Properties predicted by machine learning for materials that may not exist.

Calculations on interstitial strontium (Sr_i) diffusion in beta-Al2SrO4 in P6322 (ion charge: 2, path: the easiest) with ML-HSE06 on a learned potential's paths yield a migration barrier of 1.10 eV.

Calculations on CsGa3Sb4 in C222 with ML-r2SCAN+rVV10 yield a ΔEf of -0.26 eV atom⁻¹.

With ML-r2SCAN meta-GGA, we obtain for Sc2Ni9Ti in P4/mmm a modulus of rigidity (G) of 85 GPa.

With ML-r2SCAN meta-GGA, we obtain for Al3NiEr3Ge2 in P-62m a modulus of rigidity (G) of 68 GPa.

Calculations on PtGeSe4 in P2/m with ML-r2SCAN meta-GGA yield a hole eff. mass of 0.60 m_e.

Calculations on C6H12Br6O10Zn in P-1 with ML-r2SCAN+rVV10 yield an electron band mass of 6.2 m_e.

Calculations on C13H13ClFNO6 in P21 with ML-r2SCAN+rVV10 yield a hole eff. mass of 13.9 m_e.

With ML-r2SCAN meta-GGA, we obtain for Mn and Te on each other's sites in MnTe4 in C2/c (charge: 0) an energy cost of swapping two nearby atoms of 1.51 eV.

With ML-r2SCAN+rVV10, we obtain for the (100) surface of RbGaF3 in Fm-3m an IP of 5.54 eV.

With ML-r2SCAN+rVV10, we obtain for the (01-15) surface of MgGeSe2 in R-3m an IP of 4.61 eV.

Calculations on amorphous silicon indium oxynitride (In/(Si+In) = 0.28, N/(N+O) = 0.21) with ML-r2SCAN+rVV10 (remark: a learned potential made the glass) yield a density ρ of 3.71 g/cm^3.

Calculations on a neutral zinc vacancy defect in Zn2BeP2 in P1 (Zn-rich conditions) with ML-r2SCAN meta-GGA yield a defect formation energy of 1.37 eV.

With ML-r2SCAN+rVV10 with HSE06 band edges, we obtain for the P-3m1 SrMg2Sb2(10-11)/Pm-3m BaSnO3(110) interface a valence band offset Ev(SrMg2Sb2) − Ev(BaSnO3) of 3.08 eV.

With ML-r2SCAN meta-GGA, we obtain for Rh3AuGe4 in Pm an electrical resistivity at 300 K of 34.2 micro-ohm cm.

With ML-r2SCAN+rVV10, we obtain for Fm-3m NaCl(100) on Ibam Ti6Ge5(010), fit 2 (remark: this method failed a lab check) a work of separation of 0.50 J/m2.

With ML-r2SCAN meta-GGA, we obtain for AlBrF4 in I213 an electronic contribution to the dielectric constant of 2.30.